ML-r²SCAN+U+rVV10 predicts that RuCrCl6 (space group R3) has a distance to the next valence band of its spin of 0.08 eV.

ML-r²SCAN+U gives HfMnRbF7 (space group Cmcm) a distance to the next valence band of its spin of 0.00 eV.

ML-r²SCAN+U+rVV10 gives FeNa4Br6F (space group F-43m) a distance to the next valence band of its spin of 0.01 eV.

ML-r2SCAN meta-GGA predicts that AgNpO2(CO3) (space group P63/mmc) has a distance to the next valence band of its spin of 0.00 eV.

ML-r2SCAN meta-GGA predicts that YMn2Ag5Ge2Te4S6 (space group P1) has a distance to the next valence band of its spin of 0.08 eV.

ML-r²SCAN+U gives Cr2P3TeO12 (space group Cc) a distance to the next valence band of its spin of 0.04 eV.

ML-r²SCAN+rVV10 gives B5H3CuN5F2 (space group C2/c) a distance to the next valence band of its spin of 0.02 eV.

ML-r²SCAN+rVV10 predicts that C24H24CoN6O14S2 (space group P-1) has a distance to the next valence band of its spin of 0.09 eV.

ML-r²SCAN+U predicts that VMg4F7 (space group F-43m) has a distance to the next valence band of its spin of 0.01 eV.

ML-r²SCAN+rVV10 predicts that CeSeF (space group P21/c) has a distance to the next valence band of its spin of 0.00 eV.

ML-r²SCAN+U predicts that CuPt2GaO6 (space group C2/m) has a distance to the next valence band of its spin of 0.30 eV.

ML-r²SCAN+U gives B3GdMg3O3(AsO4)3 (space group P63/m) a distance to the next valence band of its spin of 0.00 eV.

ML-r²SCAN+U gives K2NaMn2NiF9 (space group P-1) a distance to the next valence band of its spin of 0.03 eV.

ML-r2SCAN meta-GGA gives Al2FeMg3O8 (space group C2/c) a distance to the next valence band of its spin of 0.11 eV.

ML-r²SCAN+rVV10 predicts that Rb2CeF5 (space group Pnma) has a distance to the next valence band of its spin of 0.00 eV.

ML-r²SCAN+U gives Lu5NiO12 (space group P1) a distance to the next valence band of its spin of 0.09 eV.